Rough figures, taken from calculations and perturbed at random

Within approximate HSE06, the nearest-neighbour pair of a vacancy left by a missing Si atom and the O_i defect in β-Si3N4 (remark: v_Si–O_i(0) can rearrange into a lower defect; v_Si–O_i(-1) can rearrange into a lower defect; v_Si–O_i can rearrange into a lower defect) is found to have a transition level above valence band (0/-1) of 1.51 eV.

Within approximate HSE06, S replacing a C atom paired with S substituting for C in 4H-SiC is found to have a transition level above valence band (+3/+2) of 2.03 eV.

Sn on Hf's site next to interstitial F in monoclinic HfO2 was studied in approximate HSE06 (remark: Sn_Hf–F_i(+1) can rearrange into a lower defect; Sn_Hf–F_i(+1) is lower with its parts further apart; Sn_Hf–F_i can rearrange into a lower defect), where its +1/0 thermodynamic level (from VBM) equals 0.99 eV.

Au occupying one Si site immediately neighbouring Cr at an interstitial site in c-Si was studied in approximate HSE06, where its +1/0 thermodynamic level (from VBM) equals 0.3 eV.